Machine-learning estimates, not calculations

We ran surrogate HSE06 hybrid DFT on the Ti–Sc complex (TiGa–ScGa) in zinc-blende gallium monoarsenide (F-43m) and found that its Eb ((Sc_Ga–Ti_Ga)^• formed from Sc_Ga^× + Ti_Ga^•, positive = bound) is 0.05 eV.
We ran surrogate HSE06 hybrid DFT on the In–Hf complex (InGe–HfGe) in alpha-quartz germanium(IV) oxide (P3_121) and found that its Eb ((Hf_Ge–In_Ge)′ formed from Hf_Ge^× + In_Ge′, positive = bound) is -0.05 eV.
When the N–Sn complex (N_i–Sn_Zn) in B4 zinc monoxide is calculated with ML-HSE06 hybrid DFT, the Eb ((Sn_Zn–N_i)^•• formed from Sn_Zn^•• + N_i^×, positive = bound) is 0.18 eV.
When Sb on Si's site next to interstitial Cl in 3C-SiC (F-43m) is calculated with ML-predicted HSE06 hybrid DFT, the Eb (Fermi level at the valence band maximum, positive = bound) is -0.57 eV.
When the Te–Li complex (TeSe–LiZn) in zinc-blende ZnSe (F-43m) is calculated with estimated HSE06 hybrid DFT, the Eb ((Li_Zn–Te_Se)′ formed from Li_Zn′ + Te_Se^×, positive = bound) is 0.13 eV.
When the Cu–Be complex (CuC–BeC) in diamond (carbon) is calculated with ML-HSE06 hybrid DFT, the Eb ((Be_C–Cu_C)′ formed from Be_C′ + Cu_C^×, positive = bound) is 4.08 eV.
When interstitial vanadium complexed with a Be atom occupying a B lattice site in BN (boron nitride) (F-43m) is calculated with ML-predicted HSE06 hybrid DFT, the Eb ((Be_B–vanadium_i)′ formed from Be_B′ + vanadium_i^×, positive = bound) is 0.59 eV.
We ran estimated HSE06 hybrid DFT on the Li–Ga complex (LiAl–GaAl) in α-aluminum(III) oxide and found that its Eb (Fermi level at the conduction band minimum, positive = bound) is -1.17 eV.